Within ML-r²SCAN, Ni2Si on GaP(001) is found to have an interface energy E_int of 1.4 J m-2.
AlN(000-1) contacted by YRh5 was studied in ML-r²SCAN, where its interface energy E_int equals 1.0 J m-2.
Within ML-r2SCAN with HSE06 band edges, AlGaN2(000-1) contacted by NbSn2 (remark: this method failed a lab check) is found to have an n-type Schottky barrier height of 2.4 eV.
Within ML-r²SCAN, the (110) surface plane of tetragonal LiMg4Zn2YO8 in I-4m2 is found to have a valence band maximum below the vacuum level of 5.0 eV.
Al on Be's site in BeSc2TiO6 in Pnma (in the growth that favours it most) was studied in ML-r2SCAN with HSE06 band edges (remark: further charges may be stable), where its ΔHf (EF = E_VBM + Eg/2) equals -1.0 eV.
nickel containing dissolved zirconium at 650 kelvin was studied in ML-r²SCAN, where its free energy of solute segregation to grain boundaries equals -1.1 eV.
Within ML-r2SCAN with HSE06 band edges, Li incorporated on the Sr sublattice in trigonal BaSr2O3 in P-3m1 (remark: further charges may be stable) is found to have a (0/-1) level relative to the valence band maximum of 0.9 eV.
Within ML-r²SCAN, the (01-14) surface plane of trigonal Sr3HfNb2O9 in P-3m1 is found to have a surface energy per unit area of 1.3 J m-2.
Within ML-PBEsol, the (10-10) surface plane of trigonal Co3Cu3C in P31m is found to have a surface energy per unit area of 2.1 J m-2.
Within ML-r2SCAN, quasi-harmonic to first order, orthorhombic GeSi8C9 in Imm2 is found to have a r²SCAN orientation-averaged coefficient of linear thermal expansion at 300 K of 2 10⁻⁶/K.
Within ML-HSE06 + SOC, the GaAsSb (Sb content 75%)/In0.375Al0.625As0.75Sb0.25 heterojunction on a (110) Al0.5Ga0.5As substrate (remark: this method failed a lab check) is found to have a conduction-band edge of the second layer above that of the first layer of 0.0 eV.
AlN(0001) contacted by ReB2 was studied in ML-r2SCAN with HSE06 band edges (remark: this method failed a lab check), where its n-type Schottky barrier height equals 1.9 eV.
Within ML-r²SCAN, monoclinic Ba2NaNd2CuSi6F18 in C2/m is found to have a hole eff. mass of 1.9 mₑ.
Within ML-r²SCAN, the (001) surface plane of orthorhombic HoNiGe in Pnma is found to have a surface energy per unit area of 1.7 J m-2.
Within ML-r2SCAN+rVV10, trigonal Rh6RuTe8 in P-3m1 is found to have a shear modulus of 53 GPa.
triclinic Cu2Zn3(AsO4)4 in P1 was studied in ML-r²SCAN, where its bulk modulus K equals 58 GPa.
trigonal FeCoGa in P-3m1 was studied in ML-r2SCAN, quasi-harmonic to first order, where its r²SCAN orientation-averaged coefficient of linear thermal expansion at 300 K equals 13 10⁻⁶/K.
V2O5(001) on CaWO4(112) was studied in ML-r2SCAN+rVV10 (remark: this method failed a lab check), where its interface separation energy equals 0.4 J m-2.
Within ML-HSE06 + SOC, Al0.1875Ga0.8125As/Al0.375Ga0.625P on In0.25Ga0.75As(001) (remark: this method failed a lab check) is found to have a valence-band edge of the first layer above that of the second layer of 0.3 eV.
Within ML-r²SCAN, a neutral missing Cr atom in rhombohedral NaCrSeS in R3m (μ_Cr at the Cr-rich limit) is found to have a formation energy E_f of 4.5 eV.
Within ML-r²SCAN, amorphous Al66Si26La8 oxide (remark: a learned potential made the glass) is found to have an estimated band gap including tail states of 4.2 eV.
A neutral O vacancy in Li2MnO2 in P-3m1 (O-rich) was studied in ML-r2SCAN+U, where its formation energy E_f equals 6.4 eV.
N vacancy in YAl7N8 in P3m1 was studied in ML-r2SCAN with HSE06 band edges (remark: further charges may be stable), where its (+1/0) level relative to the valence band maximum equals 3.7 eV.
a Fe(100) contact to GaSe monolayer was studied in ML-r2SCAN+rVV10, where its unrelaxed work of adhesion equals 1.8 J m-2.